Values estimated by a neural network (not calculations):

According to ML-r²SCAN+rVV10, non-crystalline Sb₂₄Ge₉Se₆₇ (remark: a learned potential made the glass) has a Young's modulus of 17 GPa.
At the ML-r²SCAN+rVV10 level, amorphous Si85Mo15 oxynitride with 27% N (remark: a learned potential made the glass) shows a Young's modulus of 105 GPa.
According to ML-r²SCAN+rVV10, non-crystalline 93La₂O₃–7Y₂O₃ (mol%) (remark: a learned potential made the glass) has a Young's modulus of 77 GPa.
At the ML-r2SCAN meta-GGA level, a-Co₈₃Hf₇Si₁₀ (remark: a learned potential made the glass; the modulus is about 15% above a fully relaxed glass's) shows a Young's modulus of 159 GPa.
According to ML-r²SCAN+rVV10, non-crystalline Hf₀.₆₂Nb₀.₃₈O₁.₃₀₈N₀.₅₈₈ (remark: a learned potential made the glass) has a Young's modulus of 148 GPa.
According to ML-r²SCAN+rVV10, amorphous Si29Ti31Te40 (remark: a learned potential made the glass) has a Young's modulus of 45 GPa.
At the ML-r²SCAN+rVV10 level, amorphous Sn43Zn36In21 oxide (remark: a learned potential made the glass) shows a Young's modulus of 115 GPa.
According to ML-r2SCAN meta-GGA, a-Zr₇₈Nb₁₄Si₈ (remark: a learned potential made the glass; the modulus is about 15% above a fully relaxed glass's) has a Young's modulus of 78 GPa.
At the ML-r²SCAN+rVV10 level, non-crystalline B₄₂C₂₅Si₂₃H₁₀ (density 2.337 g/cm³) (remark: a learned potential made the glass) shows a Young's modulus of 208 GPa.
At the ML-r²SCAN+rVV10 level, non-crystalline 47.7Y₂O₃–43.8MgO–8.6Ta₂O₅ (mol%) (remark: a learned potential made the glass) shows a Young's modulus of 116 GPa.
At the ML-r²SCAN+rVV10 level, amorphous W63Si37 oxide (remark: a learned potential made the glass) shows a Young's modulus of 41 GPa.
According to ML-r²SCAN+rVV10, non-crystalline 46Nb₂O₅–54TeO₂ (mol%) (remark: a learned potential made the glass) has a Young's modulus of 60 GPa.
At the ML-r²SCAN+rVV10 level, non-crystalline Sb₁₆Hf₆₁S₂₃ (remark: a learned potential made the glass) shows a Young's modulus of 103 GPa.
According to ML-r²SCAN+rVV10, non-crystalline 62.6Ta₂O₅–26SiO₂–11.4TeO₂ (mol%) (remark: a learned potential made the glass) has a Young's modulus of 83 GPa.
According to ML-r²SCAN+rVV10, amorphous Si87B9Al4 oxide (remark: a learned potential made the glass) has a Young's modulus of 62 GPa.
According to ML-r²SCAN+rVV10, non-crystalline 31.6Y₂O₃–51.3SiO₂–17.1GeO₂ (mol%) (remark: a learned potential made the glass) has a Young's modulus of 93 GPa.
According to ML-r²SCAN+rVV10, amorphous As27Se62Te6S5 (remark: a learned potential made the glass) has a Young's modulus of 14 GPa.
At the ML-r²SCAN+rVV10 level, non-crystalline Si₀.₆La₀.₃Al₀.₁O₀.₆₃₅N₀.₇₇₆ (remark: a learned potential made the glass) shows a Young's modulus of 123 GPa.
At the ML-r²SCAN+rVV10 level, non-crystalline 62.1MgO–26.2B₂O₃–11.7Ta₂O₅ (mol%) (remark: a learned potential made the glass) shows a Young's modulus of 94 GPa.
At the ML-r²SCAN+rVV10 level, amorphous Si67Al19Zr7B7 oxynitride with 58% N (remark: a learned potential made the glass) shows a Young's modulus of 171 GPa.
At the ML-r²SCAN+rVV10 level, non-crystalline 47.1Al₂O₃–21La₂O₃–20.2HfO₂–11.8TiO₂ (mol%) (remark: a learned potential made the glass) shows a Young's modulus of 115 GPa.
At the ML-r²SCAN+rVV10 level, non-crystalline Sb₄₄Ga₇Se₂₇Te₂₂ (remark: a learned potential made the glass) shows a Young's modulus of 23 GPa.
At the ML-r²SCAN+rVV10 level, amorphous Bi7Se93 (remark: a learned potential made the glass) shows a Young's modulus of 13 GPa.
At the ML-r²SCAN+rVV10 level, amorphous Al48Mg41Hf11 oxide (remark: a learned potential made the glass) shows a Young's modulus of 139 GPa.